Estimates, from a fitted model

For each compound: ML-estimated refractive index; ML-estimated bulk modulus [GPa]
Ca4WN4O, 2.29 96
TlIO₂, 2.22 32.3
KHg₂I₅, 2.27 11.9
Sr2BO3F, 1.62 80
Lu₂In₄O₉, 1.99 169
Fe₀.₈Pt₀.₂O, 2.62 186
TbYbO₃, 1.99 155
YScSiO₅, 1.85 134
RbTlF₄, 1.48 39.0
Dy₂Si₃ZnO₁₀ (No. 139), 1.75 145
Co₂B₃N₅, 2.57 209
BaB₅Cl₃O₇, 1.59 33.9
SrNiS₇P₂, 2.33 30.9
Na₀.₄Li₁.₆WO₆H₄, 1.65 30.4
NH₄PbF₃, 1.66 29.2
Na₆Ho₃Zn₃SF₂₇, 1.38 58